We used a machine-learned model to estimate what the named method would give for every value below; these are not calculations or measurements. Some random noise has been added.

If estimated r2SCAN+rVV10 is used for K(110)/Ni₂Si(100) with an amount of N equivalent to 1/2 ML between film and substrate (remark: this method has passed no lab check, and failed one on pairs that react), the resulting separation energy per unit area (after relaxation, impurity kept on the side that minimizes the energy) is 1.57 J/m^2.
Applied to the Zn_i defect at an interface site in the Ni₃Si/Ge(100) stack (remark: an idealized interface), estimated DFT (r2SCAN) gives the segregation energy (minimum dopant energy over interface sites minus its energy within the semiconductor) as -2.56 eV.
The estimated DFT (r2SCAN) number for the segregation energy (minimum dopant energy over interface sites minus its energy within the semiconductor) of an interface between ErSi and Si(110) containing the Ta_i defect (remark: an idealized interface) is -1.6 eV.
Method: estimated r2SCAN+rVV10; property: work of separation (relaxed separated slabs minus the joined interface, per unit area, with the impurity on its preferred side); structure: an overlayer of Au(111) on Sr-terminated SrHfO₃(101) with 1/3 ML of Mn at the buried interface (remark: this method failed a lab check: a work of adhesion's change between two substrates); value: about 1.26 J/m^2.
The estimated r2SCAN+rVV10 functional places the relaxed work of separation for Pd(111) bonded to RuO₂(110) with an amount of Zr equivalent to 1/2 ML in between (remark: this method has passed no lab check, and failed one on pairs that react) at 3.0 J/m^2.
We report the estimated hybrid DFT (HSE06) binding energy (positive if they attract) (between neutral defects) for a defect pair of a P substitutional on Ge and S at an interstitial site in zinc-blende SiGe (F-43m, ordered alloy) as 0.9 eV.
Turning to Mo(110) on Pd₂Si(101̄1) with F at a dose of 1.3e15 cm^-2 between them (remark: this method has passed no lab check, and failed one on pairs that react), the estimated r2SCAN+rVV10 work of adhesion (energy per area to part the interface into relaxed surfaces, leaving the impurity where the energy is lower) amounts to 0.62 J/m^2.
